None of the values below was calculated or measured; each is a machine-learned estimate of what the named method would yield. Some random noise has been added.

ML-predicted HSE06 predicts the defect binding energy (pair and separate parts all uncharged, positive means bound) for substitutional Cd on the Ge site with In substituting for Ge as its nearest neighbour in SiGe, ordered as zinc blende (the real alloy is random) to be about 0.7 eV.
Modelling a pair of adjacent defects in SiGe, ordered as zinc blende (the real alloy is random) comprising the Ag_i defect and Li at an interstitial site with ML-predicted HSE06, one finds that the binding energy (cost of moving the two defects far apart, all species neutral) is about 0.49 eV.
Q: What is the ML-predicted HSE06 pairwise binding energy for a single Nb atom replacing Si and Fe occupying one Si site side by side in SiGe (F-43m) (remark: all defects neutral)? A: about 1.6 eV.
In ML-predicted HSE06, the trap binding energy (last interstitial only, all species neutral, positive if trapped) associated with a complex of one vacancy and one Sn on adjoining lattice sites in germanium with Ru at an interstitial site attached is 3.2 eV.
Note on a complex of Mo at an interstitial site and substitutional Be on the Si site at nearest-neighbour separation in Si: defect binding energy (pair and separate parts all uncharged, positive means bound) with ML-predicted HSE06 is 2.17 eV.
ML-predicted HSE06 capture energy (drop in energy on adding one neutral interstitial to the neutral cluster) for the complex formed when F at an interstitial site joins a monovacancy with two Zn substituted in its first shell in silicon: about 3.1 eV.
For the 1NN complex of La substituting for Si with As at a site normally held by Si in Si, we find the ML-predicted HSE06 binding energy (drop in energy from two distant neutral defects to one neutral pair) to be about 2.37 eV.
